Approximate values from a learned model for real and hypothetical materials (not first-principles results)

[ML-r²SCAN+rVV10 with HSE06 band edges] AlSb (110) with a BiPO4 (0001) overlayer: VBO (BiPO4 − AlSb) = -3.14 eV
[ML-r²SCAN+rVV10 with HSE06 band edges] Pnma Mg2SiO4(101) on R-3m KSmS2(10-14), fit 2 (remark: 4f levels left out): VBO (Mg2SiO4 − KSmS2) = -1.76 eV
[ML-r²SCAN+rVV10 with HSE06 band edges] BaMoO4 (001) with a RbBr (100) overlayer, fit 2: VBO (RbBr − BaMoO4) = 0.92 eV
[ML-r²SCAN+rVV10 with HSE06 band edges] Fm-3m NaH(100) on Fm-3m PbSe(100): VBO (NaH − PbSe) = -1.71 eV
[ML-r²SCAN+rVV10 with HSE06 band edges] Sb2S3 (100) with a Ba2HfS4 (001) overlayer: VBO (Ba2HfS4 − Sb2S3) = 0.26 eV
[ML-r²SCAN+rVV10 with HSE06 band edges] Fm-3m SrO(100) on P21/m HfSe3(001): VBO (SrO − HfSe3) = -0.19 eV
[ML-r²SCAN+rVV10 with HSE06 band edges] WSe2 (0001) with a BAs (110) overlayer: VBO (BAs − WSe2) = -0.23 eV
[ML-r²SCAN+rVV10 with HSE06 band edges] Fm-3m KF(100) on P42/mcm AgTaF6(001): VBO (KF − AgTaF6) = -0.72 eV
[ML-r²SCAN+rVV10 with HSE06 band edges] MgSe (100) with a Ba2OTe (001) overlayer: VBO (Ba2OTe − MgSe) = 0.21 eV
[ML-r²SCAN+rVV10 with HSE06 band edges] CuInS2 (110) with a cubic HfO2 (110) overlayer: VBO (HfO2 − CuInS2) = -2.53 eV
[ML-r²SCAN+rVV10 with HSE06 band edges] zinc-blende MgS (111)A with a NdOCl (001) overlayer, fit 2 (remark: 4f levels left out): VBO (NdOCl − MgS) = -1.58 eV
[ML-r²SCAN+rVV10 with HSE06 band edges] Fm-3m Rb2Se(111) on Pnnm In4Te3(100): VBO (Rb2Se − In4Te3) = -0.90 eV